IrRh3 (P63/mmc), (20-21) facet
functional: ML-r²SCAN
workfunction: 5.22 eV

Bi on top of AlN(000-1)
functional: ML-r²SCAN
specific interface energy γ_i: 2.04 J m-2

a-SiO2/(Ge,Nb)O_x/a-HfO2 (Ge:Nb = 75:25 in the interlayer)
functional: ML-r²SCAN
remark: a learned potential made the glass; this method failed a lab check; the HfO2 is largely crystalline
threshold-voltage change (ΔV_TH): -0.105 V

AgScSe2 (P-3m1), Zr on Sc's site
functional: ML-r2SCAN with HSE06 band edges
remark: further charges may be stable
transition level ε(1+/0) measured from the VBM: 1.31 eV

amorphous Al56Si37La7 oxide
functional: an ML model of a learned potential
mass density: 2.91 g/cm3

AlGeLi2NO3 (Ama2)
functional: an ML model of a calculation of effective masses (r2SCAN on HSE06's structure, without spin-orbit coupling)
average hole effective mass: 3.6 mₑ

P4/mcc TaTe4(100) on I-4 InPS4(100)
functional: ML-r2SCAN+rVV10 with HSE06 band edges
remark: this method failed a lab check
n-SBH: 1.52 eV

Zn(10-10)–single-layer WSSe (S side down) interface
functional: ML-r2SCAN+rVV10 with HSE06 band edges
remark: this method failed a lab check
n-SBH: 0.50 eV

AlCdSbTe (R3m), substitutional N on the Te site
functional: ML-r2SCAN+rVV10 with HSE06 band edges
remark: further charges may be stable
transition level ε(0/1-) measured from the VBM: 0.03 eV

gamma0-lithium magnesium orthosilicate, (100) facet, from the bulk band edges
functional: ML-HSE
valence band maximum below the vacuum level: 7.07 eV

CaCdHf2O6 (R3), (10-14) surface, from the bulk band edges
functional: ML-r²SCAN
valence band maximum below the vacuum level: 6.80 eV

Al3La12Ni12P (Cmcm)
functional: ML-r²SCAN
modulus of elasticity in shear: 18.2 GPa

Hf2S(0001) contact on Ag2SeO4(001)
functional: ML-r2SCAN+rVV10 with HSE06 band edges
remark: this method failed a lab check
n-SBH: 0.13 eV

Hf2N4NbSc (P2/m), (212) facet
functional: ML-r²SCAN
specific surface energy: 1.59 J m-2

Co(0001)–single-layer WSSe (S side down) interface
functional: ML-r2SCAN+rVV10 with HSE06 band edges
remark: this method failed a lab check
n-SBH: 0.58 eV

La2O4Pb (R-3m)
functional: ML-r²SCAN
estimated band gap: 2.61 eV